Source of all values: a machine-learned model estimating the named method's output, not calculations or measurements. Some random noise has been added.

ML-r²SCAN | interstitial iron at the Si(111) face beneath a layer of Pt$_2$Sn$_3$ (remark: an idealized interface) | interfacial segregation energy (energy at the preferred interface site, taking the semiconductor interior as zero) | -1.2 eV
For the gold interstitial at the junction of VN (rock salt) and Si(110) (remark: an idealized interface), we find the ML-r²SCAN dopant segregation energy (positive if the dopant prefers the semiconductor interior to every interface site) to be -1.4 eV.
Here the segregation energy (dopant energy at the best interface site minus that inside the semiconductor) for the Ni_i defect where ScSi (CrB type) meets SiGe(001) (remark: an idealized interface) is given by ML-r²SCAN as about -2.2 eV.
Based on ML-r²SCAN, the best-site segregation energy for a single beryllium atom replacing Si at the Si(111) face beneath a layer of YGe (remark: an idealized interface) is estimated at -1.42 eV.
For the sodium interstitial in the interfacial region of Ti$_2$AlN/Si(001) (remark: an idealized interface), ML-r²SCAN gives the interfacial dopant segregation energy as -1.1 eV.
